Every entry in this file is a machine-learned estimate of what the listed functional would return, not a calculated or measured result. Some random noise has been added.

Note on a single ruthenium adatom adjacent to the arsenic-on-Se substitution in 1L-WSe₂ (remark: all defects neutral): defect-pair binding energy with surrogate HSE06 is 2.2 eV.
Surrogate HSE06 E_bind (positive = bound) for neutral pair from neutral constituents for Br on Si's site next to Y on Si's site in diamond cubic Si (Fd-3m): 3.1 eV.
For a system consisting of the boron-on-Ge substitution at the interface that Ge(100) forms with Mg (hcp) (remark: an idealized interface), the surrogate r²SCAN segregation energy is about -0.3 eV.
In the case of the chlorine-copper pair (Cl_i–Cu_Zn) in zinc-blende ZnSe (F-43m), the binding energy (positive if they attract) (between neutral defects) from surrogate HSE06 is 1.1 eV.
Within surrogate r²SCAN, the segregation energy (dopant energy at the best interface site minus that inside the semiconductor) for interstitial lithium at the junction of Hf₅Ge₃ (Mn5Si3 type) and Si(111) (remark: an idealized interface) comes to -0.8 eV.
If surrogate r²SCAN is used for substitutional nitrogen at the boundary between Ge(111) and a film of Bi (remark: an idealized interface), the resulting minimum segregation energy (interface minus semiconductor interior, at the most favourable site) is -0.82 eV.
For Co(0001) on VB(111) (CrB type) with 14.3 hydrogen atoms per square nanometre trapped beneath the film (remark: not checked against measurements), surrogate r²SCAN gives the relaxed work of separation (cost per unit area of detaching the film, with the impurity on the more favourable face) as 2.95 J/m^2.
